Approximate values from a learned model for materials that may not exist (not first-principles results).

| crystal | space group | system | theory | remark | result |
|---|---|---|---|---|---|
| NiSi2(111) contact to MoSe2 monolayer | - | - | ML-r²SCAN+rVV10 with HSE06 band edges | this method failed a lab check | ΦBn 0.70 eV |
| KO(111) covered by ScGe(001) | - | - | ML-r²SCAN+rVV10 with HSE06 band edges | this method failed a lab check | ΦBn 2.29 eV |
| LiNbO3(11-20) covered by HoMg(100) | - | - | ML-r²SCAN+rVV10 with HSE06 band edges | this method failed a lab check; 4f levels left out | ΦBn 0.49 eV |
| MnSnVO6 | P-31c, no. 163 | (2-1-14) surface plane | ML-r²SCAN+U | - | valence band maximum below the vacuum level 6.80 eV |
| PoCl3H | C2/m, no. 12 | - | ML-r²SCAN+rVV10 | - | effective mass of holes 2.02 m0 |
| Tl3UBr2Cl6 | P6_3/m, no. 176 | - | ML-r²SCAN+rVV10 | - | electron band mass 12.8 m0 |
| NaAuSn | Imm2, no. 44 | - | ML-r2SCAN | - | plasma frequency ωp 4.68 eV |
| Y3HfNi20B8 | Pmc2_1, no. 26 | - | ML-r²SCAN+rVV10 | - | plasma frequency ωp 2.23 eV |
| Pd4Pt4Mn | I4/mmm | (211) surface | ML-r2SCAN | - | WF 4.91 eV |
| barium orthosilicate (Ba2SiO4) | Pnma, no. 62 | point defect As(Si), under the most favorable growth conditions for the defect | ML-r²SCAN with HSE06 band edges | further charges may be stable | formation energy for EF in the middle of the band gap 0.06 eV |
| Ta2Si in contact with Cd2SeTe(001) | - | - | ML-r2SCAN | - | interfacial energy 1.12 J/m2 |
| V2BN | Cmcm, no. 63 | (010) surface plane | ML-r2SCAN | - | WF 3.31 eV |